Output of a DFT surrogate for known or invented materials (not simulated directly):

[ML-r2SCAN meta-GGA] monoclinic manganese chromium boride (Mn2Cr3B2) in No. 12: estimated band gap = 0.00 eV
[ML-r2SCAN meta-GGA] triclinic ZnCuTe2O8 in No. 1: electron effective mass = 0.84 m₀
[ML-r2SCAN meta-GGA] Nb3Te on an indium phosphide (110) substrate: γ_int = 0.19 J/m²
[ML-r2SCAN meta-GGA] Fe dissolved in Cu at 600 K: ΔG_seg at grain boundaries = -0.15 eV